A neutral As vacancy in TiNb7CuSi8As8 in C2/m (As-rich) was studied in ML-r2SCAN meta-GGA, where its change in total magnetic moment equals 0.00 Bohr magnetons.